Surrogate-model predictions for possibly hypothetical materials.

formula	method	remark	density [g/cm3]
amorphous Zn0.82Si0.18O1.18	ML-r²SCAN+rVV10	a learned potential made the glass	4.8